Estimates for ideal, clean interfaces

Compound, Theory, Remark, Work of separation [J/m2]
NbO(100)/YbIn(100) interface, ML-r2SCAN+rVV10, -, 2.6
Pm-3m YMg(100) on P63/mmc Ru(0001), ML-r2SCAN+rVV10, -, 3.49
Rb2O(110)/Li2Se(110) interface, ML-r2SCAN+rVV10, -, 0.66
NbRuSb(100)/KNdS2(10-14) interface, ML-r2SCAN+rVV10, -, 1.22
AgMg(110) on a FeB-structured TiSi(210) substrate, ML-r2SCAN+rVV10, "this method has passed no lab check, and failed one on pairs that react", 1.98
Ce(111) on a TiSi2(001) (C54 type) substrate, ML-r2SCAN+rVV10, "this method has passed no lab check, and failed one on pairs that react", 2.75
P2/c InTaO4(010) on Pm-3m BaSnO3(110), ML-r2SCAN+rVV10, -, 1.28
NiB(111)/WC(10-10) interface, ML-r2SCAN+rVV10, -, 3.61